Predictions of a model fitted to DFT for materials that may not exist

Crystal; Symmetry; Functional; Direct absorption edge (α = 10 μm⁻¹) [eV]
K2PbRh2O6; C2/m; ML-r²SCAN shifted to the HSE06 gap; 3.04
Sn5(AsO4)6; R-3; ML-r²SCAN shifted to the HSE06 gap; 5.45
VOF3; Cmcm; ML-r²SCAN+rVV10 shifted to the HSE06 gap; 4.90
NbH10C4OS2Cl3; P1; ML-r²SCAN+rVV10 shifted to the HSE06 gap; 3.71
Cs3Nb4TlBr12Cl12; Pm; ML-r²SCAN+rVV10 shifted to the HSE06 gap; 2.97
C14H42CdN4O16; C2; ML-r²SCAN+rVV10 shifted to the HSE06 gap; 7.17
TaBr5; P-1; ML-r²SCAN+rVV10 shifted to the HSE06 gap; 3.15
Rb2AsMnCl6; Fm-3m; ML-r²SCAN+rVV10 shifted to the HSE06 gap; 3.11
Ba2Ge3Pb5S10; P-1; ML-r²SCAN+rVV10 shifted to the HSE06 gap; 2.71
MnTiVS4; Cm; ML-r²SCAN shifted to the HSE06 gap; 1.28
C13H14N4OAs; P21; ML-r²SCAN+rVV10 shifted to the HSE06 gap; 3.79
H10Pb9C3Se2I2; P21; ML-r²SCAN+rVV10 shifted to the HSE06 gap; 2.45
K3TlSnS4; P-43n; ML-r²SCAN+rVV10 shifted to the HSE06 gap; 3.55
MgMnO3; Pnma; ML-r²SCAN+U shifted to the HSE06 gap; 3.06
Ag7Cu(P2O7)4; C2; ML-r²SCAN shifted to the HSE06 gap; 1.67
MgSnS2; P21/m; ML-r²SCAN+rVV10 shifted to the HSE06 gap; 2.22
Tl2PdSe2; Cmc21; ML-r²SCAN shifted to the HSE06 gap; 1.37
La2BiCl3; C2/m; ML-r²SCAN shifted to the HSE06 gap; 1.48
Ca2AlAsO6; P21/c; ML-r²SCAN shifted to the HSE06 gap; 6.00
NaVTcS3; C2; ML-r²SCAN shifted to the HSE06 gap; 1.36
CsBr3; Pnma; ML-r²SCAN+rVV10 shifted to the HSE06 gap; 3.33
Rb5Br2Cl3; C2/m; ML-r²SCAN+rVV10 shifted to the HSE06 gap; 6.68
Li2Rh2GeS6; C2/m; ML-r²SCAN shifted to the HSE06 gap; 2.69
Ca6LaGa4WN11; P-1; ML-r²SCAN shifted to the HSE06 gap; 3.71
Pt4CdNp3O12; Im-3m; ML-r²SCAN shifted to the HSE06 gap; 2.47
TlReHPbS3O3; Cm; ML-r²SCAN+rVV10 shifted to the HSE06 gap; 2.67
CdMnAl4S8; P-4; ML-r²SCAN+rVV10 shifted to the HSE06 gap; 4.77
P3Pa2N5Se2; P-1; ML-r²SCAN shifted to the HSE06 gap+SOC; 1.98
NaBrF6; R-3; ML-r²SCAN shifted to the HSE06 gap; 5.14
SrMoTaO6; P312; ML-r²SCAN shifted to the HSE06 gap; 3.21
C7H8FCuIO; P-1; ML-r²SCAN+rVV10 shifted to the HSE06 gap; 3.70
Mg7ZrB5N11; I-4m2; ML-r²SCAN shifted to the HSE06 gap; 4.92